Surrogate-model predictions

Q: What does estimated HSE06 give for a N atom occupying an O site next to Sn substituting for Al in sapphire (Al2O3) (remark: shallow levels aren't counted)?
A: The ε(0/-2) − E_V is 6.64 eV.

Task: estimate the ML-estimated HSE06 result for a complex of Mg replacing a Sn atom and Mo in place of one Sn atom in rutile SnO2 (remark: shallow levels aren't counted).
Answer: +1/0 level, VBM-referenced 0.46 eV

Task: estimate the estimated HSE06 result for the 1NN complex of Si on the Hf sublattice with the Lu_Hf substitutional defect in Hf0.5Zr0.5O2 in hafnia's polar orthorhombic form, with Hf and Zr in alternate (001) planes (remark: shallow levels aren't counted).
Answer: ε(0/-1) referenced to the valence band edge 1.11 eV

Task: estimate the ML-HSE06 result for a complex of a Mg_Si substitution and S on the C site in 4H-SiC (space group P63mc) (remark: shallow levels aren't counted).
Answer: thermodynamic charge transition level (+1/0) from the valence band 0.34 eV

Task: estimate the surrogate HSE06 result for calcium substituting for lanthanum next to substitutional hafnium on the aluminum sublattice in rhombohedral LaAlO3 (remark: shallow levels aren't counted).
Answer: location of ε(+2/+1) above the valence band edge 0.02 eV

Q: What does ML-HSE06 give for the Mg_C-O_i pair in cubic diamond (C) (remark: shallow levels aren't counted)?
A: The ε(-1/-2) − E_V is 4.21 eV.

Task: estimate the ML-HSE06 result for a Mo_Hf substitution paired with Si on the Hf site in polar orthorhombic HfO2 (remark: shallow levels aren't counted).
Answer: ε(+2/+1) referenced to the valence band edge 3.01 eV

Task: estimate the ML-predicted HSE06 result for the 1NN complex of the Ag_Si substitutional defect with As at a site normally held by Si in α-quartz SiO2 (space group P3221) (remark: shallow levels aren't counted).
Answer: 0/-1 level, VBM-referenced 2.45 eV

Q: What does estimated HSE06 give for Ti on the Zn sublattice immediately neighbouring Ga on the Zn sublattice in wurtzite ZnO (remark: shallow levels aren't counted)?
A: The energy of the +3/+2 transition above the valence band top is 1.88 eV.

Q: What does ML-estimated HSE06 give for the nearest-neighbour configuration of B at a site normally held by Ga and one S atom in place of a host O atom in β-Ga2O3 (space group C2/m) (remark: shallow levels aren't counted)?
A: The +4/+2 charge-state transition energy above the VBM is 1.43 eV.

Q: What does ML-estimated HSE06 give for Li substituting for Ga adjacent to As occupying one Ga site in zinc-blende GaAs (remark: shallow levels aren't counted)?
A: The 0/-1 level, VBM-referenced is 1.06 eV.

Q: What does estimated HSE06 give for a complex of a Hf_Al substitution and Mo substituting for Al in wurtzite AlN (space group P63mc) (remark: shallow levels aren't counted)?
A: The thermodynamic +1/0 level above the valence band is 3.88 eV.